Surrogate-model predictions

With ML-predicted HSE06, we obtain for a silicon atom occupying an oxygen lattice site complexed with a tantalum atom occupying a hafnium lattice site in m-hafnia (remark: shallow levels aren't counted) a (0/1+) level relative to the valence band maximum of 3 eV.

Calculations on Ga on Si's site next to vanadium (V, which isn't a vacancy) on Si's site in 4H-SiC (P63mc) with surrogate HSE06 (remark: shallow levels aren't counted) yield a (2-/1-) level relative to the valence band maximum of 2.56 eV.